crystal & symmetry & system & theory & remark & charge-state transition level (0/−1) referenced to the VBM [eV] \\
\hline
LiHfAlO$_4$ & I$\bar{4}$, no. 82 & $\mathrm{Zn_{Al}}$ & ML-r2SCAN with HSE06 band edges & further charges may be stable & 1.88 \\